{"formula": "ThPtSi3", "sg": "I4mm", "case": "(116) surface", "xc": "an ML model of the study of adsorption in HSE06 (starting from r2SCAN's structures)", "nitrogen adsorption energy calculated with the HSE06 hybrid functional [eV]": -1.12}
{"formula": "CrFe3Rh4(0 0 1) slab", "sg": "P4/mmm, #123", "xc": "ML-r2SCAN", "N adsorption energy (r2SCAN) [eV]": -0.93}
{"formula": "BaRhBi(0 1 1) slab", "sg": "Pnma, #62", "xc": "an ML model of the study of adsorption in HSE06 (starting from r2SCAN's structures)", "hydrogen adsorption energy calculated with the HSE06 hybrid functional [eV]": -0.57}
{"formula": "RbAgO2(0 0 1) slab", "sg": "Cmcm, #63", "xc": "ML-RPBE", "oxygen adsorption energy calculated with the RPBE functional [eV]": 3.13}
{"formula": "half-Heusler NaCdAs(1 1 0) slab", "xc": "ML-r2SCAN", "H adsorption energy (r2SCAN) [eV]": 0.42}
{"formula": "Ni7Pd4Te(1 1 2) slab", "sg": "P4/mmm, #123", "xc": "ML-r2SCAN", "F adsorption energy (r2SCAN) [eV]": -0.61}
{"formula": "LaPdTl(2 1 0) slab", "sg": "Pnma, #62", "xc": "ML-BEEF-vdW, on RPBE's structures", "H adsorption energy (BEEF-vdW) [eV]": -0.33}
{"formula": "SiIr2(1 1 6) slab", "sg": "I4_1/amd, #141", "xc": "ML-r2SCAN", "ΔE_CO* (r2SCAN) [eV]": -2.32}
{"formula": "MnSi2", "sg": "P6/mmm", "case": "(10-11) surface", "xc": "ML-BEEF-vdW, on RPBE's structures", "S adsorption energy (BEEF-vdW) [eV]": -1.02}
{"formula": "LaNiAgAl5(1 2 1) slab", "sg": "Imm2, #44", "xc": "an ML model of the study of adsorption in HSE06+D4 (starting from r2SCAN's structures)", "O adsorption energy (HSE06+D4) [eV]": -2.07}
{"formula": "Rh2AgCa(3 1 1) slab", "sg": "Fm-3m, #225", "xc": "ML-RPBE", "adsorption energy of CO calculated with the RPBE functional [eV]": -2.37}
{"formula": "Ru2CuSn(1 0 0) slab", "sg": "Pma2, #28", "xc": "ML-r2SCAN", "Cl adsorption energy (r2SCAN) [eV]": -1.26}
{"formula": "TiV4WSi2(0 0 1) slab", "sg": "P-4m2, #115", "xc": "ML-r2SCAN", "ΔE_H2O* (r2SCAN) [eV]": -1.03}
{"formula": "Ta3Co4(0 0 1) slab", "sg": "P4/nmm, #129", "xc": "ML-r2SCAN", "H adsorption energy (r2SCAN) [eV]": -0.73}
{"formula": "InTa4S8(10-11) slab", "sg": "P6_3/mmc, #194", "xc": "ML-RPBE", "oxygen adsorption energy calculated with the RPBE functional [eV]": -0.86}
{"formula": "Tm2Co3Si(10-12) slab", "sg": "P6_3/mmc, #194", "xc": "an ML model of the study of adsorption in HSE06+D4 (starting from r2SCAN's structures)", "N adsorption energy (HSE06+D4) [eV]": -1.89}